Estimated by a model fitted to DFT

| Compound | Symmetry | Case | Method | Result |
|---|---|---|---|---|
| baddeleyite-type HfO2 | - | complex of the N_i defect and Be on the Hf sublattice at nearest-neighbour separation | ML-predicted HSE06 | binding energy of the complex formed via Be_Hf(-2) + N_i(-1) → Be_Hf–N_i(-3) 0.3 eV |
| β-Si3N4 | - | Ge substituting for Si paired with Te substituting for N | ML-estimated HSE06 | association energy for Ge_Si(0) + Te_N(+1) → Ge_Si–Te_N(+1) 0.15 eV |
| BN | F-43m | Be occupying one B site adjacent to substitutional P on the B site | ML-HSE06 | binding energy with pair and constituents neutral 5.15 eV |
| diamond | - | complex of an In_C substitution and a Sn_C substitution | estimated HSE06 | binding energy (Fermi level at mid-gap) -0.95 eV |
| zinc-blende AlAs | F-43m | 1NN complex of substitutional N on the As site with a single Cl interstitial | ML-estimated HSE06 | complex binding energy for total charge +1 0.81 eV |
| bixbyite In2O3 | Ia-3 | interstitial C atom with the N-on-O substitution as its nearest neighbour | estimated HSE06 | binding energy (positive if they attract) (N_O(+1) + C_i(+4) → N_O–C_i(+5)) -0.1 eV |
| argutite (GeO2) | - | Al at a Ge site next to Te at an O site | estimated HSE06 | energy released by the reaction Al_Ge(-1) + Te_O(0) → Al_Ge–Te_O(-1) 0.09 eV |
| wurtzite AlN | P63mc | B on Al's site next to I on N's site | ML-HSE06 | energy lowering upon pairing, B_Al(0) + I_N(+2) → B_Al–I_N(+2) 1.39 eV |
| anatase (TiO2) | - | Li on Ti's site next to Li on Ti's site | ML-estimated HSE06 | charge-conserving binding energy for Li_Ti(-3) + Li_Ti(-3) → Li_Ti–Li_Ti(-6) -0.81 eV |
| α-quartz SiO2 | P3221 | first-neighbour pair formed by N on the O sublattice and the Be-on-Si substitution | estimated HSE06 | binding energy associated with Be_Si(-2) + N_O(-1) → Be_Si–N_O(-3) -2.28 eV |
| HfZrO4 | Pc | Cu_Zr-W_Zr pair, an ordered alloy | surrogate HSE06 | binding energy (positive if they attract) (Cu_Zr(+1) + W_Zr(+2) → Cu_Zr–W_Zr(+3)) 0.14 eV |
| wurtzite ZnO | - | nearest-neighbour configuration of a single Fe interstitial and a single Cl interstitial | ML-estimated HSE06 | charge-neutral pair binding energy 0.25 eV |
| 4H-SiC | - | Sb-on-C substitution paired with Mg occupying one Si site at nearest-neighbour distance | estimated HSE06 | pair binding energy (Mg_Si(0) + Sb_C(+1) → Mg_Si–Sb_C(+1)) 1.81 eV |
| zinc-blende SiGe | - | interstitial C atom and a single As atom replacing Si on neighbouring sites, an ordered alloy | surrogate HSE06 | complex binding energy, As_Si(+1) + C_i(-1) → As_Si–C_i(0) 0.59 eV |
| cuprite Cu2O | - | nearest-neighbour configuration of Si occupying one Cu site and one Hf atom in place of a host Cu atom | surrogate HSE06 | stabilization energy of the pair in Hf_Cu(0) + Si_Cu(0) → Hf_Cu–Si_Cu(0) 0.9 eV |
| monoclinic ZrO2 | - | Ge replacing a Zr atom paired with interstitial Mn | surrogate HSE06 | complex binding energy with E_F at the conduction band's bottom 0.08 eV |
| litharge-type SnO | - | Li_Sn-F_i complex | ML-predicted HSE06 | binding energy for all-neutral constituents 1.11 eV |
| diamond-cubic Ge | - | S_Ge substitutional defect and the Lu-on-Ge substitution side by side | ML-estimated HSE06 | binding energy, neutral complex from neutral partners 1.79 eV |
| β-Ga2O3 | C2/m | lanthanum in place of one gallium atom paired with an extra, interstitial gallium atom | surrogate HSE06 | neutral complex dissociation energy 0.27 eV |
| zinc-blende GaAs | - | C substituting for Ga adjacent to In substituting for Ga | ML-predicted HSE06 | binding energy (positive if they attract) (between neutral defects) 0.16 eV |
| wurtzite GaN | - | complex of cadmium at a gallium site and titanium in place of one gallium atom | surrogate HSE06 | binding energy at E_F = mid-gap 0.66 eV |
| silicon | - | complex of a single Na interstitial and Ni at an interstitial site at nearest-neighbour separation | ML-HSE06 | binding energy with the Fermi level at the valence band's top 0.06 eV |
| InGaZnO4 | P2/m | nearest-neighbor pair of a N atom occupying an O site and an Ag atom occupying an In site, an ordered alloy | ML-estimated HSE06 | energy gain upon Ag_In(-2) + N_O(0) → Ag_In–N_O(-2) 0.07 eV |
| hexagonal La2O3 | P-3m1 | nearest-neighbour configuration of Cu occupying one La site and a single F atom replacing O | surrogate HSE06 | E_B (neutral) 4.1 eV |